Surrogate-model predictions

ML-predicted DFT-r2SCAN gives interstitial Co diffusion in orthorhombic yttrium fluoride [#62] (q=0) a migration barrier of 0.65 eV.